# Surrogate-model predictions for real and hypothetical materials (not calculations)

dysprosium ruthenium gallium silicide (Dy$_{2}$Ru$_{2}$GaSi$_{3}$) (Pm) by ML-r2SCAN => density 8.07 g/cm³
Ca$_{3}$Fe$_{3}$As$_{4}$O$_{16}$ (P2$_{1}$/c) by ML-r²SCAN+U => estimated least direct gap slope with log volume -0.38 eV
Y$_{4}$C$_{2}$Se (R$\bar{3}$m) by ML-r2SCAN => rms Fermi velocity 3.72 ×10⁵ m/s
Sr-Au-Al compound SrAuAl$_{2}$ (Cmcm) by ML-r2SCAN => rms Fermi velocity 6.80 ×10⁵ m/s
Ti$_{20}$SnSb$_{8}$Rh$_{2}$Pb (P$\bar{1}$) by ML-r2SCAN => absorption of a small sphere in water (400 to 700 nm) 14.6 μm²/μm³
CaMg$_{2}$Bi$_{2}$(0001) grown on AlP(110) by ML-r²SCAN+rVV10 => shortest distance across 2.49 Å
Ag$_{2}$Sc$_{6}$TeO (Pm) by ML-r2SCAN => interband ε2 (0.5 eV) 43.6
potassium sulfhydrate (I$\bar{4}$) by ML-r²SCAN+rVV10 shifted to the HSE06 gap => direct absorption at 589 nm 0.0 per μm
Y-Sc-Ga compound YScGa (Pnma), neutral yttrium-site vacancy, Y-rich regime by ML-r2SCAN => change of net moment -3.40 μB
cesium mercury zinc fluoride (CsHgZnF$_{6}$) (R3m) by ML-r2SCAN => volume 17.3 Å³/atom
barium diuranate (I4/mmm) by ML-HSE06 => birefringence 0.215
La-Mg-Ag-Sn compound LaMgAgSn$_{2}$ (I$\bar{4}$m2) by ML-r2SCAN => interband ε2 (3 eV) 14.9
MnAg$_{3}$I$_{2}$Cl$_{6}$ (P6mm) by ML-r²SCAN+rVV10 => states at Fermi level with spin-orbit coupling 0.492 per eV per atom
Sr2YC3 (P-43m) by ML-r2SCAN => mean phonon frequency 317 cm-1
SbMo$_{2}$O$_{10}$ (P2$_{1}$/m) by ML-r²SCAN+rVV10 => estimated least direct gap 1.75 eV
VKPS$_{5}$ (C2/m) by ML-r²SCAN with spin–orbit coupling => valence spin splitting coefficient α 0.0000 eV Å
Cr$_{16}$Zn$_{6}$Nb$_{5}$Mn$_{24}$Ti$_{9}$ (Immm) by ML-r2SCAN => spin polarisation at Fermi level -10 %
yttrium silver antimonide (Y$_{2}$Ag$_{3}$Sb$_{6}$) (P$\bar{6}$2m) by ML-r2SCAN => permittivity at 633 nm (ε1) 1.3
Sr3Au3Zn (Cmcm) by ML-r²SCAN+rVV10 => cohesive energy 3.36 eV/atom
Ga$_{6}$Rb$_{2}$K$_{3}$FrF$_{24}$ (P3) by ML-r2SCAN => electron density of states mass 0.56 m_e
Fe$_{3}$N$_{4}$O$_{14}$ (P1) by ML-r²SCAN+U => magnetisation 0.004 T
In0.0625Ga0.9375Sb/In0.5Ga0.5As0.5Sb0.5 on AlAs(001) by ML-HSE06 with spin–orbit coupling => estimated first layer's gap 0.430 eV
F$_{4}$SbAsSe$_{2}$ (P2/m) by ML-r²SCAN+rVV10 => Poisson ratio 0.312
Sc$_{4}$SiCu$_{5}$ (P31m) by ML-r2SCAN => log moment slope with log volume 0.04
Mo$_{7}$VMn$_{7}$Sr$_{14}$O$_{43}$ (I4/mmm) by ML-r²SCAN+U => estimated gap slope with log volume 3.57 eV
Mg-Pt-Rh compound MgPt$_{4}$Rh (F$\bar{4}$3m) by ML-r2SCAN => daylight through a 10 nm film 19.0 %
Si$_{0.53125}$Ge$_{0.375}$Sn$_{0.09375}$/In$_{0.125}$Al$_{0.875}$As$_{0.25}$P$_{0.75}$ interface, strained to Si (001) by ML-HSE06 with spin–orbit coupling => estimated first layer's gap 0.57 eV
HoSBr (Pmmn) by ML-r²SCAN+D4 (remark: 4f moments left out) => net magnetic moment 0.000 μB/atom
Ca2YSbO6 (I4/mmm) by ML-HSE06 => estimated least direct gap with spin-orbit coupling 5.37 eV
Hg3Se2Cl2 (I213) by ML-r²SCAN+rVV10 and r²SCAN => hole Frohlich coupling 5.1
Ca6PN3Br2 (P-3m1) by ML-r2SCAN => hole mass (in the ab plane) 2.71 m_e
lanthanum magnesium sulfide (La$_{2}$MgS$_{4}$) (Pnma) by ML-r2SCAN => r2SCAN gap without the coupling 3.07 eV